Learned estimates of DFT results for possibly hypothetical materials (not simulated directly)

MnSi (P213) | ML-r²SCAN | elastic stiffness C11: 318 GPa